* HfSiO<sub>4</sub> with a Sn<sub>3</sub>Pt metal gate: ML-r²SCAN (remark: a learned potential made the glass; this method failed a lab check) effective metal work function 4.48 eV
* Cr3Ti on amorphous SiO2: ML-r²SCAN (remark: a learned potential made the glass; this method failed a lab check) effective metal work function 3.86 eV